Estimates for ideal, clean interfaces

NbSe₂(0001) on an YPO₄(100) substrate
functional: ML-predicted r2SCAN+rVV10
remark: this method failed a lab check: work of separation
ideal work of separation: 0.4 J m-2

hexagonal ZnS(0001)A [4H polytype] on a MgBr₂(0001) substrate
functional: ML-predicted r2SCAN+rVV10
ideal work of separation: 0.15 J m-2

SrNb₄O₆(001) on a BaHfN₂(001) substrate
functional: ML-predicted r2SCAN+rVV10
remark: this method failed a lab check: work of separation
ideal work of separation: 2.56 J m-2

SrPd₂(111) on a Ti₂GaN(0001) substrate
functional: ML-predicted r2SCAN+rVV10
ideal work of separation: 2.65 J m-2